These calculated values have been blurred a little, so none is exact.

For a system consisting of Na migration by the interstitial mechanism in HfZrO4 (Pc, ordered ferroelectric, charge +1), the approximate r2SCAN upper bound on the migration barrier (in all three dimensions) is about 2.46 eV.
Question: For diffusion of the Na_Zn-V_Zn complex in wurtzite zinc oxide (3- charge state) (remark: The guest and the vacancy have formal charges of one sign, so they may repel, and be kept together only by the definition), what is the upper bound on the migration barrier (in all three dimensions) in approximate r2SCAN? Answer: 1.30 eV.
Entry for As_i migration in β-gallium oxide (3+ charge state): approximate r2SCAN upper bound on the migration barrier (in all three dimensions) = about 2.1 eV.
Density functional theory with approximate r2SCAN puts the upper bound on the migration barrier (in all three dimensions) for Fe_i migration in ordered ferroelectric Hf0.5Zr0.5O2 (neutral charge state, unpaired electrons: 2) at about 3.2 eV.
Based on approximate r2SCAN, the upper bound on the migration barrier (in all three dimensions) for Li_i migration in β-gallium oxide (1+ charge state) is estimated at 1.50 eV.
Density functional theory with approximate r2SCAN puts the upper bound on the migration barrier (in all three dimensions) for Pd_i migration in α-quartz germanium dioxide (2+ charge state) at about 1.90 eV.
Modelling Mo_i migration in rutile titanium dioxide (6+ charge state) (remark: r2SCAN's barrier changed by +0.97 eV from the smaller supercell to the larger, so it may not be converged in the cell's size) with approximate r2SCAN, one finds that the upper bound on the migration barrier (in all three dimensions) is about 1.05 eV.
We report the approximate r2SCAN upper bound on the migration barrier (in all three dimensions) for diffusion of the Cl_O-V_O complex in monoclinic zirconia (3+ charge state) as 2.3 eV.
